Properties predicted by machine learning for materials that may not exist

CaSrSi2 [Pmc21] / ML-r2SCAN meta-GGA / best-axis ρλ 31 ×10⁻¹⁶ Ω m²
Pd2Mg3La3Ge [P-62m] / ML-r2SCAN meta-GGA / optical absorption per unit volume of a small spherical particle in water between 700 and 1350 nm 5.3 μm²/μm³